Machine-learning estimates, not calculations

zinc-blende ZnTe (110) covered by fcc Ag (100) | surrogate r2SCAN+rVV10 (remark: this method failed a lab check: work of separation) | work of separation per unit area: 0.83 J m⁻²
fcc Ni (110) covered by δ-Ni2Si (100) | surrogate r2SCAN+rVV10 | work of separation per unit area: 4.66 J m⁻²
orthorhombic Cu3Sn (100) covered by trigonal SiTe2 (0001) | surrogate r2SCAN+rVV10 | work of separation per unit area: 0.71 J m⁻²
cubic BaSnO3 (110) covered by orthorhombic GaO2H (100) | surrogate r2SCAN+rVV10 | work of separation per unit area: 1.18 J m⁻²
hexagonal Cr2AlC (0001) covered by orthorhombic LaRh (010) | surrogate r2SCAN+rVV10 | work of separation per unit area: 2.8 J m⁻²
B2 TiRe (100) covered by orthorhombic AuSn4 (010) | surrogate r2SCAN+rVV10 | work of separation per unit area: 2.95 J m⁻²
cubic SrPd2 (100) covered by hexagonal Ti2AlC (0001) | surrogate r2SCAN+rVV10 | work of separation per unit area: 3.26 J m⁻²
Ir (001)/YAlO3 (001) stack | surrogate r2SCAN+rVV10 (remark: this method failed a lab check: a work of adhesion's change between two substrates) | interface separation energy: 1.91 J m⁻²
F-43m GaSb(110) on Pnnm RuSb2(010) | surrogate r2SCAN+rVV10 | work of separation per unit area: 1.34 J m⁻²
I4/m Zr5Te4(100) on I4/mmm HfH2(112) | surrogate r2SCAN+rVV10 | work of separation per unit area: 0.85 J m⁻²
hexagonal Ni3N (0001) covered by hexagonal Zr5Al3C (10-11) | surrogate r2SCAN+rVV10 | work of separation per unit area: 4.13 J m⁻²
CsCl-type PrHg (111) covered by cubic CoSi2 (111) | surrogate r2SCAN+rVV10 | work of separation per unit area: 2.55 J m⁻²
Mg (0001)/brookite-type TiO2 (110) stack | surrogate r2SCAN+rVV10 (remark: this method failed a lab check: a work of adhesion's change between two substrates) | interface separation energy: 1.45 J m⁻²
tetragonal Co2B (110) covered by γ′-Cu3Al (001) | surrogate r2SCAN+rVV10 | work of separation per unit area: 3.84 J m⁻²
Au (111)/LaInO3 (001) stack | surrogate r2SCAN+rVV10 (remark: this method failed a lab check: a work of adhesion's change between two substrates) | interface separation energy: 0.92 J m⁻²
Pm-3m LuMg(110) on Pbcn Rh2O3(100) | surrogate r2SCAN+rVV10 (remark: this method failed a lab check: work of separation) | work of separation per unit area: 4.95 J m⁻²